Surrogate-model predictions

Within ML-predicted HSE06, a nearest-neighbor pair of Sb in place of one Ti atom and a Na_Sr substitution in tetragonal SrTiO3 is found to have a pair binding energy at total charge 0 of -0.05 eV.
Si on In's site next to interstitial Cl in zinc-blende InP (F-43m) was studied in estimated HSE06, where its binding energy with pair and constituents neutral equals 1.2 eV.
The nearest-neighbour configuration of the Fe-on-Hf substitution and the Mn-on-Hf substitution in monoclinic HfO2 was studied in ML-HSE06, where its binding energy (positive if they attract) (Fe_Hf(-1) + Mn_Hf(-1) → Fe_Hf–Mn_Hf(-2)) equals -0.01 eV.
F substituting for O directly beside substitutional Y on the Be site in wurtzite BeO was studied in estimated HSE06, where its binding energy at E_F = the valence band's top equals -0.38 eV.
Se on N's site next to interstitial Na in hexagonal BN was studied in ML-predicted HSE06, where its defect-pair binding energy for Se_N(+1) + Na_i(+1) → Se_N–Na_i(+2) equals -1.05 eV.
Within ML-HSE06, a missing C atom paired with interstitial Ni in C (Fd-3m) is found to have a binding energy (positive if they attract) (Fermi level at the valence band's top) of 3.92 eV.
The N_i defect and a single Be atom replacing Al on neighbouring sites in wurtzite AlN was studied in ML-predicted HSE06, where its energy lowering upon pairing, Be_Al(0) + N_i(+2) → Be_Al–N_i(+2) equals 2.51 eV.
Mo on the Ga site beside Mo in place of one Ga atom in zinc-blende GaAs was studied in surrogate HSE06, where its complex binding energy with E_F at mid-gap equals 0.32 eV.
Within estimated HSE06, a H_Si substitution paired with a Cu atom at an interstitial site in 3C-SiC is found to have a binding energy (positive if they attract) (between neutral defects) of 4.12 eV.
Within ML-predicted HSE06, the Cl-on-O substitution directly beside the Ge_Cu substitutional defect in cuprite (Cu2O) is found to have a binding energy (Fermi level at the conduction band's bottom) of 0.24 eV.
A complex of the Co interstitial and the W_Ti substitutional defect at nearest-neighbour separation in anatase TiO2 was studied in ML-estimated HSE06, where its pair binding energy (W_Ti(0) + Co_i(+1) → W_Ti–Co_i(+1)) equals 0.07 eV.
Mn at an interstitial site with one Pt atom in place of a host Si atom as its nearest neighbour in silicon was studied in ML-HSE06, where its binding energy (positive if they attract) (between neutral defects) equals 1.57 eV.
The Sb-on-Zr substitution next to C on the Zr sublattice in monoclinic ZrO2 was studied in ML-estimated HSE06, where its Fermi-level-dependent binding energy at the host's own trapped hole's level equals 0.1 eV.
Within ML-estimated HSE06, the V_Ga-V_Ga pair in wurtzite GaN (P63mc) is found to have a pair binding energy (v_Ga(-1) + v_Ga(-1) → v_Ga–v_Ga(-2)) of 0.76 eV.
Within surrogate HSE06, a vacancy left by a missing S atom next to substitutional Al on the W site in tungstenite (WS2) (P63/mmc) is found to have a neutral-state association energy of 0.42 eV.
Within estimated HSE06, the Ge_Si-Be_i complex in α-quartz SiO2 is found to have a binding energy (Fermi level at the conduction band's bottom) of 1.29 eV.
Within ML-predicted HSE06, Se at a site normally held by O adjacent to one Be atom in an interstitial position in cubic Y2O3 (Ia-3) is found to have a fixed-charge binding energy (q = +5) of -1.26 eV.
The Ag_Si-Ga_N complex in β-Si3N4 was studied in ML-HSE06, where its fixed-charge binding energy for Ag_Si(-3) + Ga_N(-1) → Ag_Si–Ga_N(-4) equals -0.69 eV.
Within ML-predicted HSE06, La occupying one Zr site paired with substitutional W on the Zr site at nearest-neighbour distance in zircon, ZrSiO4 is found to have a binding energy with pair and constituents neutral of 3.84 eV.
The Li_Hf-Mg_Zr complex in HfZrO4 (Pc) (an ordered alloy) was studied in ML-estimated HSE06, where its binding energy at E_F = the host's own trapped hole's level equals 1.16 eV.
Within surrogate HSE06, B occupying one La site paired with one Zn atom in place of a host La atom at nearest-neighbour distance in hexagonal La2O3 is found to have an energy gain upon B_La(0) + Zn_La(0) → B_La–Zn_La(0) of 0.62 eV.
Indium replacing a silicon atom next to a Cu_i interstitial in sinoite (Si2N2O) was studied in estimated HSE06, where its energy released by the reaction In_Si(-1) + Cu_i(-1) → In_Si–Cu_i(-2) equals -0.13 eV.
One Mo atom in place of a host Ga atom with a single S atom replacing O as its nearest neighbour in beta-Ga2O3 was studied in ML-predicted HSE06, where its complex binding energy, Mo_Ga(+2) + S_O(+4) → Mo_Ga–S_O(+6) equals -1.97 eV.